| Formula | Method | Remark | Ec − EF at the interface [eV] |
|---|---|---|---|
| Pm-3m YAg(110) on P63mc AlN(0001)B, fit 2 | ML-r2SCAN+rVV10 with HSE06 band edges | this method failed a lab check | 2.0 |
| cubic Fe3Si (110) on a cubic CaF2 (110) substrate | ML-r2SCAN+rVV10 with HSE06 band edges | this method failed a lab check | 3.3 |
| I4/mmm In(101) on P-3m1 MgCl2(0001) | ML-r2SCAN+rVV10 with HSE06 band edges | this method failed a lab check | 1.8 |
| cubic HoRh (110) on a cubic MgSe2 (110) substrate | ML-r2SCAN+rVV10 with HSE06 band edges | this method failed a lab check; 4f levels left out | 0.9 |
| tetragonal Ba2Nb5O9 (001) on an orthorhombic OsP2 (010) substrate | ML-r2SCAN+rVV10 with HSE06 band edges | this method failed a lab check | 0.1 |
| hexagonal AuSn (10-11) on a cubic ErNiSb (110) substrate | ML-r2SCAN+rVV10 with HSE06 band edges | this method failed a lab check; 4f levels left out | 0.2 |
| monoclinic MoO2 (10-1) on a cubic SiC2N4 (100) substrate | ML-r2SCAN+rVV10 with HSE06 band edges | this method failed a lab check | 3.6 |
| tetragonal VNi3 (112) on a hexagonal MoTe2 (0001) substrate | ML-r2SCAN+rVV10 with HSE06 band edges | this method failed a lab check | 0.4 |